At the ML-r2SCAN+rVV10 with HSE06 band edges level, Nb$_3$Sn(111)/xenotime TmPO$_4$(110) (remark: this method failed a lab check; 4f levels left out) shows an electron barrier of 2.76 eV.
According to ML-r2SCAN+rVV10 with HSE06 band edges, HfIr$_3$(100)/ZnGa$_2$O$_4$(100) (remark: this method failed a lab check) has an electron barrier of 0.71 eV.
According to ML-r2SCAN+rVV10 with HSE06 band edges, Pd$_3$Te$_2$(010)/LaSF(001) (remark: this method failed a lab check) has an electron barrier of 0.13 eV.
According to ML-r2SCAN+rVV10 with HSE06 band edges, In(110)/Sm$_2$O$_2$S(01$\bar{1}$1) (remark: this method failed a lab check; 4f levels left out) has an electron barrier of 1.31 eV.
According to ML-r2SCAN+rVV10 with HSE06 band edges, Au(111)/Bi$_2$SiO$_5$(100) (remark: this method failed a lab check) has an electron barrier of 1.05 eV.
According to ML-r2SCAN+rVV10 with HSE06 band edges, HoS(100)/KInTe$_2$(211) (remark: this method failed a lab check; 4f levels left out) has an electron barrier of 0.05 eV.
At the ML-r2SCAN+rVV10 with HSE06 band edges level, NdPt$_2$(111)/Rb$_2$O(111) (remark: this method failed a lab check; 4f levels left out) shows an electron barrier of 0.28 eV.
According to ML-r2SCAN+rVV10 with HSE06 band edges, Sr(0001)/SrCN$_2$(01$\bar{1}$2), fit 4 (remark: this method failed a lab check) has an electron barrier of 0.77 eV.